These calculated values have been blurred a little, so none is exact

[approximate DFT-HSE06] monoclinic ZrO₂, nearest-neighbor Ca_Zr–Y_Zr pair (remark: the host may rearrange around Ca_Zr–Y_Zr(0); the host may rearrange around Ca_Zr(0)): binding energy Eb (> 0 is attractive) for Ca_Zr⁰ + Y_Zr⁰ -> (Ca_Zr–Y_Zr)⁰ = 0.38 eV
[approximate DFT-HSE06] wurtzite AlN, nearest-neighbor Li_Al–Mg_Al pair: binding energy Eb (> 0 is attractive) for neutral defects = 0.38 eV